ML estimates for real and hypothetical materials:

| Formula | Theory | Remark | Work of separation [J/m²] |
|---|---|---|---|
| film of Ti(0001) on brookite-structured TiO$_2$(110) | ML-r²SCAN+rVV10 | this method failed a lab check | 3.3 |